Rough figures, taken from calculations and perturbed at random.

With exchange and correlation described by approximate r²SCAN+rVV10 with HSE06 band edges, the VBM of In2Se3-tet relative to BN for BN/In2Se3-tet bilayer (remark: this method failed a lab check: barrier for holes) is 0.93 eV.
Using approximate r²SCAN+rVV10 with HSE06 band edges, we find that the VBM of GaS relative to Mg(OH)2 for Mg(OH)2/GaS bilayer (remark: this method failed a lab check: barrier for holes) is about -0.90 eV.
Estimated VBM of ZrS2 relative to SnS for SnS/ZrS2 bilayer (remark: unreliable, as it has next to no gap; this method failed a lab check: barrier for holes) (approximate r²SCAN+rVV10 with HSE06 band edges): -1.62 eV.
We consider SnSe2/CdPSe3 bilayer (remark: this method failed a lab check: barrier for holes), for which the approximate r²SCAN+rVV10 with HSE06 band edges VBM of CdPSe3 relative to SnSe2 is about 0.04 eV.
The VBM of GeSe relative to BiOCl for BiOCl/GeSe bilayer (remark: this method failed a lab check: barrier for holes), according to approximate r²SCAN+rVV10 with HSE06 band edges, is 3.40 eV.
[approximate r²SCAN+rVV10 with HSE06 band edges] The VBM of MoS2 relative to BN for BN/MoS2 bilayer (remark: this method failed a lab check: barrier for holes) is 0.47 eV.
